Neural-network predictions (not simulated directly).

compound	method	remark	predicted optical band gap E_g from the Tauc plot [eV]
Si0.81Ba0.14B0.05O0.28N1.04 glass	ML-r²SCAN with HSE06's shift	a learned potential made the glass; this method failed a lab check	4.36